Task: estimate the ML-r²SCAN result for the interchange of one Cu atom and one Sc atom in CuSc in Pm3̄m (charge: 0).
Answer: antisite pair formation energy (nearby sites) 1.96 eV

Q: What does ML-r²SCAN give for Y and Rh on each other's sites in Y2NiRhAs2 in Pmc21 (charge: 0)?
A: The antisite pair formation energy (nearby sites) is 3.24 eV.

Q: What does ML-r²SCAN give for the interchange of one Ca atom and one Ba atom in Ca₅Ba₇ in C2/m (charge: 0)?
A: The antisite pair formation energy (nearby sites) is -0.13 eV.

Q: What does ML-r²SCAN give for Ir and Fe on each other's sites in FeIr in Pmma (charge: 0)?
A: The antisite pair formation energy (nearby sites) is 0.42 eV.

Task: estimate the ML-r²SCAN result for the interchange of one Lu atom and one Te atom in Lu₆TeO₁₂ in R3̄ (charge: 0).
Answer: antisite pair formation energy (nearby sites) 3.10 eV

Task: estimate the ML-r²SCAN result for the interchange of one C atom and one Re atom in ReTa₂U₂C₅ in P4/mmm (charge: 0).
Answer: antisite pair formation energy (nearby sites) 6.57 eV

Task: estimate the ML-r²SCAN result for the interchange of one Gd atom and one W atom in W₂Gd₂O₉ in P3̄1m (charge: 0).
Answer: antisite pair formation energy (nearby sites) 4.33 eV

Q: What does ML-r2SCAN+rVV10 give for the interchange of one H atom and one S atom in CsHS₃ in P2₁ (charge: 0)?
A: The antisite pair formation energy (nearby sites) is 1.64 eV.

Task: estimate the ML-r²SCAN result for the interchange of one Sr atom and one Gd atom in Gd₂SrO₄ in Pnma (charge: 0).
Answer: antisite pair formation energy (nearby sites) 1.15 eV

Task: estimate the ML-r²SCAN result for the interchange of one Ir atom and one Hf atom in IrHf in Pmma (charge: 0).
Answer: antisite pair formation energy (nearby sites) 3.26 eV

Task: estimate the ML-r²SCAN result for the interchange of one Ni atom and one B atom in NiB₈ in Pm (charge: 0).
Answer: antisite pair formation energy (nearby sites) 1.90 eV

Task: estimate the ML-r²SCAN result for the interchange of one Al atom and one Fe atom in Al₂₇Fe₂₆ in Pm3̄m (charge: 0).
Answer: antisite pair formation energy (nearby sites) 0.13 eV